- triclinic Zn2Ga10SiAu2Te13 (space group #1): ML-r2SCAN+rVV10 estimated band gap 0.7 eV
- hexagonal manganese monogermanide (MnGe) (space group #194): ML-r2SCAN estimated band gap 0.0 eV
- tetragonal CuPt3Pd12 (space group #123): ML-PBEsol estimated band gap 0.0 eV
- Re3MnB4 (space group Pm): ML-r2SCAN estimated band gap 0.0 eV